Machine-learning estimates, not calculations

C (space group Fd-3m), Ga on C's site next to Se on C's site / ML-predicted hybrid DFT (HSE06) (remark: shallow levels aren't counted) / acceptor ionization energy (0/-1) 4.56 eV
zinc-blende GaSb (space group F-43m), Al on Ga's site next to interstitial H / ML-hybrid DFT (HSE06) / E_bind (energy released on pairing) for (Al_Ga–H_i) (q = -1) from Al_Ga (q = 0) + H_i (q = -1) 0.2 eV
rutile SnO2, Mn_i diffusion, +1 charge state / ML-predicted hybrid DFT (HSE06) / migration barrier 0.46 eV
wurtzite GaN, Br–vacancy pair moving on the N sublattice, -1 charge state / ML-estimated DFT (r2SCAN) / migration barrier 4.28 eV
BN (space group F-43m), interstitial Cl next to interstitial Na / ML-hybrid DFT (HSE06) / E_bind (energy released on pairing) for (Cl_i–Na_i) (q = +2) from Cl_i (q = +1) + Na_i (q = +1) -0.23 eV
diamond cubic Si, Pd–N complex (Pd_Si–N_Si) / surrogate hybrid DFT (HSE06) / E_bind (energy released on pairing) for Fermi energy at the valence band edge 1.09 eV
4H-SiC (space group P6_3mc), Sc–K complex (Sc_Si–K_Si) / ML-estimated hybrid DFT (HSE06) (remark: shallow levels aren't counted) / (-3/-4) charge transition level above the VBM 2.68 eV
sapphire (Al2O3), Cu–Cl complex (Cu_i–Cl_i) / ML-hybrid DFT (HSE06) (remark: shallow levels aren't counted) / (+3/+2) charge transition level above the VBM 2.03 eV
monoclinic ZrO2, Na–Cl complex (Na_i–Cl_i) / ML-hybrid DFT (HSE06) (remark: shallow levels aren't counted) / (+2/+1) charge transition level above the VBM 2.24 eV
Cu2O (space group Pn-3m), C on O's site next to Ti on Cu's site / surrogate hybrid DFT (HSE06) / E_bind (energy released on pairing) for Fermi energy at the valence band edge 0.47 eV
monoclinic HfO2 (space group P2_1/c), Na–Lu complex (Na_Hf–Lu_Hf) / ML-estimated hybrid DFT (HSE06) / E_bind (energy released on pairing) for neutral defects 0.88 eV
low quartz (SiO2), N–Cu complex (N_i–Cu_i) / surrogate hybrid DFT (HSE06) (remark: shallow levels aren't counted) / (0/-2) charge transition level above the VBM 6.96 eV
Ga1 In1 O4 Zn1 (space group P2/m), W–Sr complex (W_In–Sr_Zn), alloy in an ordered configuration / ML-hybrid DFT (HSE06) (remark: shallow levels aren't counted) / (+2/+1) charge transition level above the VBM 2.62 eV
α-quartz GeO2, Cr_i diffusion, neutral / ML-estimated DFT (r2SCAN) / migration barrier 1.08 eV
2H-AlN, Sr–C complex (Sr_Al–C_N) / ML-predicted hybrid DFT (HSE06) (remark: shallow levels aren't counted) / (-1/-2) charge transition level above the VBM 3.39 eV
ordered ferroelectric Hf0.5Zr0.5O2, Cr_i diffusion, neutral / estimated DFT (r2SCAN) / migration barrier 1.97 eV